Estimated by a model fitted to DFT

Compound, Functional, Work of separation [J/m²]
I4/m Nb4N5(100) on an I41/amd Sn(101) substrate, surrogate r²SCAN+rVV10, 1.4